Neural-network predictions for known or invented materials (not simulated directly):

Crystal  Space group  System  Theory  Ionization potential (IP) [eV]
HfPbS3(111) slab  Pnma, #62  from the bulk band edges  ML-DFT-r2SCAN  5.66
Mg5Be7As8  P3m1  (10-10) surface, from the bulk band edges  ML-DFT-HSE06  4.22
Mg2CuO6H6(10-1) slab  P2_1/c, #14  from the bulk band edges  ML-DFT-r2SCAN  4.66
AcBN2(1-10) slab  P-1, #2  from the bulk band edges  ML-DFT-r2SCAN  3.76
Mo2Au2O7(001) slab  P-1, #2  from the bulk band edges  ML-DFT-HSE06  6.94
ZrCa2Se4(010) slab  Pbam, #55  from the bulk band edges  ML-DFT-r2SCAN  5.35
Bi6Ca2Se2O19(01-12) slab  R3c, #161  from the bulk band edges  ML-DFT-r2SCAN  5.97
Rb2ZnCoF6  Fm-3m  (331) surface, from the bulk band edges  ML-DFT-HSE06  6.86
CaCd5As4  P-3m1  (0001) surface, from the bulk band edges  ML-DFT-HSE06  4.29
RaCa2Zn4O7  C2/m  (20-1) surface, from the bulk band edges  ML-DFT-r2SCAN  4.40
Bi3V5SeO20(311) slab  Fddd, #70  from the bulk band edges  ML-DFT-HSE06  8.55
CaZr(PO4)2  C2/m  (11-1) surface, from the bulk band edges  ML-DFT-HSE06  9.10